{"compound": "C14H13N3O3S", "space_group": "No. 4", "method": "ML-HSE06 hybrid DFT", "predicted band gap [eV]": 3.70}
{"compound": "titanium(IV) nitrate", "space_group": "No. 14", "method": "ML-HSE06 hybrid DFT", "predicted band gap [eV]": 4.33}
{"compound": "Sr2NiSeO6", "space_group": "P63mc", "method": "ML-HSE06 hybrid DFT", "predicted band gap [eV]": 3.07}
{"compound": "Al2SiO5", "space_group": "C2", "method": "ML-DD-RSH-CAM with spin-orbit coupling", "predicted band gap [eV]": 9.56}
{"compound": "Ba-Sr-Ag-Bi compound BaSrAg2Bi2", "space_group": "No. 164", "method": "ML-HSE06 hybrid DFT", "predicted band gap [eV]": 0.06}
{"compound": "LaIn2AlSe6 (lanthanum indium aluminum selenide)", "space_group": "No. 15", "method": "ML-HSE06 hybrid DFT", "predicted band gap [eV]": 2.19}
{"compound": "O14Se3Ta2", "space_group": "No. 33", "method": "ML-HSE06 hybrid DFT", "predicted band gap [eV]": 4.99}
{"compound": "AlO16Sb4Sc3", "space_group": "No. 5", "method": "ML-HSE06 hybrid DFT", "predicted band gap [eV]": 4.34}
{"compound": "Ag3AuGe2Mg2S8", "space_group": "No. 81", "method": "ML-HSE06 hybrid DFT", "predicted band gap [eV]": 2.05}
{"compound": "PbMnInCl5 (lead manganese indium chloride)", "space_group": "No. 15", "method": "ML-HSE06 hybrid DFT", "predicted band gap [eV]": 4.13}
{"compound": "AgOS4Si", "space_group": "No. 74", "method": "ML-HSE06+D3", "predicted band gap [eV]": 0.00}
{"compound": "Na2CaMn2GeV2O12", "space_group": "I41/acd", "method": "ML-HSE06 hybrid DFT", "predicted band gap [eV]": 2.75}
{"compound": "LaYZrTe5 (lanthanum yttrium zirconium telluride)", "space_group": "No. 139", "method": "ML-G0W0 with spin-orbit coupling", "predicted band gap [eV]": 0.41}
{"compound": "Ag5Cr3O12 (silver chromium oxide)", "space_group": "No. 164", "method": "ML-HSE06 hybrid DFT", "predicted band gap [eV]": 0.00}
{"compound": "NaY2PaS6", "space_group": "R3", "method": "ML-HSE06 hybrid DFT", "predicted band gap [eV]": 3.18}
{"compound": "BaNO2Pu", "space_group": "No. 123", "method": "ML-HSE06 hybrid DFT", "predicted band gap [eV]": 1.94}
{"compound": "H16S4Se13", "space_group": "No. 77", "method": "ML-HSE06 hybrid DFT", "predicted band gap [eV]": 2.82}
{"compound": "Cr2InO4 (chromium indium oxide)", "space_group": "No. 12", "method": "ML-HSE06 hybrid DFT", "predicted band gap [eV]": 2.39}
{"compound": "C32H36Cl2N4O4Ru", "space_group": "No. 2", "method": "ML-HSE06 hybrid DFT", "predicted band gap [eV]": 3.39}
{"compound": "AsGdO3", "space_group": "No. 62", "method": "ML-PBE0", "predicted band gap [eV]": 4.86}
{"compound": "Lu2Co3Si5 (lutetium cobalt silicide)", "space_group": "No. 15", "method": "ML-HSE06 hybrid DFT", "predicted band gap [eV]": 0.00}
{"compound": "rubidium hexafluorotitanate", "space_group": "No. 186", "method": "ML-G0W0 with spin-orbit coupling", "predicted band gap [eV]": 9.85}
{"compound": "LaNiTaGe2 (lanthanum nickel tantalum germanide)", "space_group": "No. 129", "method": "ML-HSE06 hybrid DFT", "predicted band gap [eV]": 0.00}
{"compound": "B2Ga4Li3O13P", "space_group": "No. 146", "method": "ML-HSE06 hybrid DFT", "predicted band gap [eV]": 5.92}